{"compound": "Ca7Ta2Si14N14O19", "space_group": "R3, no. 146", "system": "at 300 K", "method": "ML-r2SCAN", "lattice thermal conductivity κ_pure of isotopically pure material [W m⁻¹ K⁻¹]": 2.14}
{"compound": "SrCoSbO5", "space_group": "C2/c", "system": "at 300 K", "method": "ML-r2SCAN+U", "lattice thermal conductivity κ_pure of isotopically pure material [W m⁻¹ K⁻¹]": 4.6}